Surrogate-model predictions

formula  method  remark  ideal work of separation [J/m2]
Fm-3m Rh2P(100) on P-6m2 LiPd(0001)  ML-r2SCAN+rVV10  -  3.07
NiGe (001) on a TiO2 (101) [P42/mnm] substrate  ML-r2SCAN+rVV10  this method failed a lab check: work of separation  0.91
interface between Nb (110) and orthorhombic perovskite-type CaTiO3 (001)  ML-r2SCAN+rVV10  this method failed a lab check: a work of adhesion's change between two substrates  2.06
TiN (100) on a Cu3VS4 (100) substrate  ML-r2SCAN+rVV10  this method failed a lab check: work of separation  1.04
CoSi (110) on a ZnGeP2 (110) substrate  ML-r2SCAN+rVV10  this method failed a lab check: work of separation  1.65
interface between Sn (100) and Ti-terminated aluminium diboride-type TiB2 (0001)  ML-r2SCAN+rVV10  this method has passed no lab check, and failed one on pairs that react  3.61
Mo2N (001) on a NbAu2 (11-20) substrate  ML-r2SCAN+rVV10  -  3.49
Ru (10-11) on a ZnGeN2 (100) substrate  ML-r2SCAN+rVV10  this method failed a lab check: work of separation  2.78